A fitted model's guesses for real and hypothetical materials.

SiGe₃As₄Pd₃Rh (P3̄m1) was studied in ML-r2SCAN, where its lowest plasmon equals 18.2 eV.